Compound; Symmetry; Theory; Interband ε2 (1 eV)
Mg4CuS2; C2; ML-DFT (r2SCAN); 18.2
ScIn2Cu; Cmcm; ML-DFT (r2SCAN); 35.4